Properties predicted by machine learning for known or invented materials:

Formula  Theory  Remark  Vth change [V]
NbO_x-inserted amorphous SiO₂/HfO₂  ML-r2SCAN meta-GGA  a learned potential made the glass; this method failed a lab check; the HfO2 is largely crystalline  -0.238
a-SiO₂/(Al,Mg)Ox/a-HfO₂ (interlayer with Al:Mg = 50:50 and 10.9×10¹⁴ cations cm⁻²)  ML-r2SCAN meta-GGA  a learned potential made the glass; this method failed a lab check; the HfO2 is largely crystalline  -0.129